Neural-network predictions for possibly hypothetical materials (not first-principles results)

Within ML-r2SCAN, Ba2Mg18In3Au3 intermetallic (space group P-1) is found to have an estimated energy gap of 0.0 eV.
PdPtAl2 intermetallic (space group Fm-3m) was studied in ML-r2SCAN, where its ΔEf equals -1.0 eV/atom.
Within ML-HSE06 with spin–orbit coupling, InAlAs (In content 93.75%)/InAlAs (In content 43.75%), strained to GaSb (110) (remark: this method failed a lab check) is found to have a valence band discontinuity ΔEv (positive if higher in In0.9375Al0.0625As) of 0.1 eV.
Within ML-HSEsol, PdThS2 (space group P3m1) is found to have a static relative permittivity of 17.
Within ML-r2SCAN, a (110)-oriented surface of AlRh intermetallic (space group Cmmm) is found to have a γ_surf of 2.0 J/m2.
MnOS4Zn4 (space group Cm) (T/K = 300) was studied in ML-r2SCAN, where its lattice thermal conductivity κ_pure of isotopically pure material equals 12 W/mK.
Within ML-r2SCAN, ScRe2 on Si(001), with segregated La is found to have an interfacial energy per unit area (γ_int) of 0.1 J/m2.
Ba3Lu2Pt3I2O11 (space group I4/mcm) was studied in ML-r2SCAN, where its high-frequency dielectric constant equals 5.6.